## SrTiO3/PbGeO3 heterostructure, strained to LaYO3 (001)
an ML model of a dielectric-dependent hybrid+SOC results
remark: this method failed a lab check
valence band step from PbGeO3 to SrTiO3: -0.33 eV

## As3Hf2O8 (space group Pc)
ML-HSE06 results
estimated bandgap energy: 1.33 eV

## barium actinium niobium oxide (Ba2AcNbO6) (space group C2/m)
ML-r2SCAN results
ε∞: 4.38

## AgLaOTe (space group P4/nmm), point defect F_O
ML-HSE06 results
remark: further charges may be stable
(1+/0) donor level above the valence band: 2.25 eV

## PtScP (space group P213)
ML-r2SCAN results
ωp: 1.33 eV

## aluminum germanide (AlGe) (space group Fmm2), Ge vacancy (V_Ge) diffusion, path: the easiest
ML-r2SCAN+rVV10 on a learned potential's paths results
migration energy barrier: 0.51 eV

## lanthanum indium oxide (La3InO6) (space group P21/c)
ML-r2SCAN results
estimated bandgap energy: 4.33 eV

## P63/mmc MnBi(10-10) on I-42d ZnGeP2(110)
ML-r2SCAN+rVV10 with HSE06 band edges results
remark: this method failed a lab check
n-type Schottky barrier height: 1.08 eV

## thallium calcium oxide (Tl2Ca2O5) (space group Cmc21)
ML-r2SCAN results
CBM effective mass: 0.36 m_0

## Li2S·5H2O (space group Cmcm)
ML-r2SCAN+rVV10 results
CBM effective mass: 0.47 m_0

## β-Al1.25In0.5Ga0.25O3/β-Ga1.75In0.25O3 heterostructure, strained to β-Al0.5Ga1.5O3 (−201)
an ML model of a dielectric-dependent hybrid+SOC results
remark: this method failed a lab check
valence band step from β-In0.25Ga1.75O3 to β-Al1.25In0.5Ga0.25O3: -0.03 eV

## PbS (111)/Bi2S3 (100) interface
ML-r2SCAN+rVV10 results
remark: this method failed a lab check
work of separation W_sep: 0.31 J/m^2